Hg2GeO4 [Fddd], F on O's site | ML-r²SCAN+rVV10 with HSE06 band edges (remark: further charges may be stable) | (+/0) donor level above the valence band 2.29 eV
KAsTe₂ [#5], As-site O | ML-r²SCAN with HSE06 band edges (remark: further charges may be stable) | (+/0) donor level above the valence band 0.39 eV
Ag₂MgGeTe₃S [#8], Te-site F | ML-r²SCAN+rVV10 with HSE06 band edges (remark: further charges may be stable) | (+/0) donor level above the valence band 0.46 eV
dysprosium iodate (Dy(IO₃)₃) [#14], O-site S | ML-HSE06 (remark: further charges may be stable; 4f levels left out) | (+/0) donor level above the valence band 2.25 eV
AgNaHgGeS₄ [#82], Hg-site La | ML-r²SCAN with HSE06 band edges (remark: further charges may be stable) | (+/0) donor level above the valence band 1.80 eV
CuAgP₃O₉ [#19], Cu interstitial | ML-r²SCAN with HSE06 band edges (remark: further charges may be stable) | (+/0) donor level above the valence band 2.72 eV
Sc₂CF₂ [#164], C-site N | ML-r²SCAN+rVV10 with HSE06 band edges (remark: further charges may be stable) | (+/0) donor level above the valence band 1.82 eV
NaReN₂ [#194], Na interstitial | ML-HSE06 (remark: further charges may be stable) | (+/0) donor level above the valence band 1.30 eV
YBiGaAlO₆ [#1], Y-site Zr | ML-HSE06 (remark: further charges may be stable) | (+/0) donor level above the valence band 3.72 eV
SrZn₂O₃ [#71], Sr-site Pr | ML-r²SCAN with HSE06 band edges (remark: further charges may be stable; 4f levels left out) | (+/0) donor level above the valence band 2.99 eV
NaZnP [#129], Na-site Mg | ML-r²SCAN with HSE06 band edges (remark: further charges may be stable) | (+/0) donor level above the valence band 1.73 eV
CaMg3SiSb4 [I41/a], Cl on Si's site | ML-r²SCAN with HSE06 band edges (remark: further charges may be stable) | (+/0) donor level above the valence band 0.54 eV
columbite-type zinc metavanadate, Zn-site Fe | ML-HSE06 (remark: further charges may be stable) | (+/0) donor level above the valence band 2.11 eV
NdPS [#62], S-site Cl | ML-r²SCAN with HSE06 band edges (remark: further charges may be stable; 4f levels left out) | (+/0) donor level above the valence band 0.72 eV
zirconium dioxide (ZrO₂) [#14], Zr-site Ta | ML-HSE06 (remark: further charges may be stable) | (+/0) donor level above the valence band 4.46 eV
strontium selenide (SrSe) [#225], Se vacancy defect | ML-r²SCAN+rVV10 with HSE06 band edges (remark: further charges may be stable) | (+/0) donor level above the valence band 2.54 eV
K₅AuO₂Se [#123], K vacancy defect | ML-r²SCAN+rVV10 with HSE06 band edges (remark: further charges may be stable) | (+/0) donor level above the valence band 0.27 eV
AgCu3GaO5 [P1], Ga on Cu's site | ML-HSE06 (remark: further charges may be stable) | (+/0) donor level above the valence band 1.34 eV
ZnP₂N₄ [#122], N-site C | ML-r²SCAN with HSE06 band edges (remark: further charges may be stable) | (+/0) donor level above the valence band 0.52 eV
calcium cyanamide (CaCN₂) [#166], N-site Si | ML-HSE06 (remark: further charges may be stable) | (+/0) donor level above the valence band 2.07 eV
Sr7Ca4U4N14 [C2/m], interstitial U | ML-DD-RSH-CAM (remark: further charges may be stable) | (+/0) donor level above the valence band 2.11 eV
Ga₄GeO₈ [#12], O-site Cl | ML-HSE06 (remark: further charges may be stable) | (+/0) donor level above the valence band 4.06 eV
Sr2CoO2I [R-3m], I vacancy | ML-r²SCAN with HSE06 band edges (remark: further charges may be stable) | (+/0) donor level above the valence band 2.12 eV
MgCd₃Se₄ [#215], Mg-site Ca | ML-r²SCAN+rVV10 with HSE06 band edges (remark: further charges may be stable) | (+/0) donor level above the valence band 0.01 eV
Ge8H8O2 [P21/c], Ge vacancy | ML-HSE06 (remark: further charges may be stable) | (+/0) donor level above the valence band 0.26 eV
TiGeO4 [P21212], interstitial V | ML-r²SCAN with HSE06 band edges (remark: further charges may be stable) | (+/0) donor level above the valence band 3.09 eV
Cu₂GaGePS₃ [#8], Ge-site Nb | ML-r²SCAN+rVV10 with HSE06 band edges (remark: further charges may be stable) | (+/0) donor level above the valence band 0.57 eV
C₉H₁₀N₂S [#2], C antisite on the S site | ML-r²SCAN with HSE06 band edges (remark: further charges may be stable) | (+/0) donor level above the valence band 0.60 eV
scandium vanadate (ScVO₄) [#63], Sc-site Zr | ML-DD-RSH-CAM (remark: further charges may be stable) | (+/0) donor level above the valence band 4.31 eV
Cs2Ni3S4 [P63/mmc], N on S's site | ML-r²SCAN+rVV10 with HSE06 band edges (remark: further charges may be stable) | (+/0) donor level above the valence band 0.47 eV
H9Si3N [P-1], H vacancy | ML-HSE06 (remark: further charges may be stable) | (+/0) donor level above the valence band 2.58 eV
scandium(III) telluride (Sc₂Te₃) [#2], Te vacancy defect | ML-HSE06 (remark: further charges may be stable) | (+/0) donor level above the valence band 0.73 eV